Learned estimates of DFT results (not calculations)

With ML-r²SCAN, we obtain for Y3TbCa6Sb6O28 (R-3m) a longitudinal speed of sound of 7.2 km/s. Calculations on V6CrAu (Cmmm) with ML-r²SCAN yield a longitudinal speed of sound of 5.4 km/s. With ML-r²SCAN, we obtain for GaInAg2Y (Imm2) a longitudinal speed of sound of 3.9 km/s. Calculations on Mg2Au4Sc2Ca (C2/m) with ML-r²SCAN yield a longitudinal speed of sound of 3.6 km/s. With ML-r²SCAN, we obtain for Al5Pd4Rh (P4/mmm) a longitudinal speed of sound of 5.7 km/s. Calculations on V4Mn7N4 (P4bm) with ML-r²SCAN yield a longitudinal speed of sound of 6.5 km/s. With ML-r²SCAN, we obtain for Cr5Mn15P4C8 (I4/mcm) a longitudinal speed of sound of 6.9 km/s. Calculations on Sr4Mg3Ir2 (C2/m) with ML-r²SCAN yield a longitudinal speed of sound of 3.2 km/s. Calculations on HgRb2Br3 (Pnma) with ML-r2SCAN+rVV10 yield a longitudinal speed of sound of 2.4 km/s. Calculations on AlRhEr (Pnma) with ML-r²SCAN yield a longitudinal speed of sound of 4.4 km/s. Calculations on BaTa2O3(PO4)2 (R-3m) with ML-r²SCAN yield a longitudinal speed of sound of 5.5 km/s. Calculations on Li14AlAsO8 (Amm2) with ML-r²SCAN yield a longitudinal speed of sound of 7.9 km/s.